Approximate values from a learned model for possibly hypothetical materials.

We ran ML-HSE06 on RbTaOBr4 in C2 and found that its predicted band gap is 3.22 eV. When K₂Ra₂Tl₂ZnO₇ in C2/c is calculated with ML-HSE06, the predicted band gap is 1.99 eV. When SiRu₇S₈O₃₂ in P1 is calculated with ML-HSE06, the predicted band gap is 1.60 eV. We ran ML-HSE06 on GaGeH3CO3 in P-31c and found that its predicted band gap is 5.50 eV.